Values estimated by a neural network for known or invented materials

Within ML-HSE06, Pd3SiBi in Pm-3m, #221 is found to have a predicted band gap of 0.00 eV.
the Mo(111)–1L GaS interface was studied in ML-r2SCAN+rVV10, where its unrelaxed work of separation equals 2.59 J/m².
CH3Cl3Pb in Pnma, #62 was studied in ML-HSE06, where its predicted band gap equals 4.38 eV.
Within ML-r2SCAN, RbMg3Al10CuAu4 in C2/m, #12 is found to have a plasma frequency of 4.63 eV.
Within ML-r2SCAN, LiTaO3 (011) in Pnma, #62 is found to have an ionization potential of 7.23 eV.
the Nb3Si2(100)/Si(110) interface, fit 4 was studied in ML-r2SCAN+rVV10 with HSE06 band edges (remark: this method failed a lab check), where its electron barrier equals 0.59 eV.
NiMn(AlO3)2 (01-12) in R-3, #148 was studied in ML-r2SCAN+U, where its surface energy equals 1.68 J/m².
amorphous La59Si41 oxynitride with 5% N was studied in ML-r2SCAN (remark: a learned potential made the glass), where its formation energy equals -3.34 eV/atom.
the Cd3Ti–amorphous Al2O3 interface was studied in ML-r2SCAN (remark: a learned potential made the glass; this method failed a lab check), where its effective work function equals 3.74 eV.
Hf2Th2ZnPd3Pt6 in R-3m, #166 was studied in ML-r2SCAN, where its bulk modulus equals 178 GPa.
Ba3PdAs2 (111) in P42/n, #86 was studied in ML-r2SCAN, where its surface energy equals 0.53 J/m².
Within ML-HSE06, Ba2Ge3O8 (31-1) in C2/m, #12 (from the bulk band edges) is found to have an ionization potential of 6.83 eV.
Within ML-r2SCAN+rVV10, Gd(C2O4)I·3H2O in P21/c, #14 is found to have a shear modulus of 15.4 GPa.
Cu2RhFe in P4/mmm, #123 was studied in ML-r2SCAN, where its plasma frequency equals 5.14 eV.
Within ML-r2SCAN+rVV10 with HSE06 band edges, the PtSi(011)/ZrGeO4(112) interface (remark: this method failed a lab check) is found to have an electron barrier of 1.82 eV.
CsSbO2 in Cmcm, #63 was studied in ML-r2SCAN, where its static permittivity equals 9.4.